Approximate values from a learned model for materials that may not exist (not simulated directly).

At the ML-r2SCAN level, monoclinic KMgBO3 in P2_1, monoclinic shows a phonon cutoff frequency of 1429 cm⁻¹.
According to ML-r²SCAN+rVV10, orthorhombic Zn2GaTaN4 in Pbca, orthorhombic has a phonon cutoff frequency of 872 cm⁻¹.
At the ML-r2SCAN level, LiInRh4S8 in F-43m shows a phonon cutoff frequency of 405 cm⁻¹.
According to ML-r2SCAN, CaMn2 in R-3m has a phonon cutoff frequency of 235 cm⁻¹.
According to ML-r²SCAN+rVV10, monoclinic Ge2H3KS3 in P2_1/c, monoclinic has a phonon cutoff frequency of 2425 cm⁻¹.
According to ML-r²SCAN+rVV10, triclinic Ge4SeS3 in P-1, triclinic has a phonon cutoff frequency of 328 cm⁻¹.
At the ML-r2SCAN level, tetragonal CsCuC2 in P4/mmm, tetragonal shows a phonon cutoff frequency of 2024 cm⁻¹.
According to ML-r2SCAN, KAgZrS3 in Cmcm has a phonon cutoff frequency of 336 cm⁻¹.
At the ML-r2SCAN level, LiAlP4O12 in Pbcn shows a phonon cutoff frequency of 1388 cm⁻¹.
At the ML-r2SCAN level, tetragonal Sr3CaON2 in P4/mmm, tetragonal shows a phonon cutoff frequency of 540 cm⁻¹.
According to ML-r2SCAN, tetragonal YBi3P4Se2O20 in P4/m, tetragonal has a phonon cutoff frequency of 1166 cm⁻¹.
At the ML-r2SCAN level, monoclinic Sr5P8 in C2/m, monoclinic shows a phonon cutoff frequency of 476 cm⁻¹.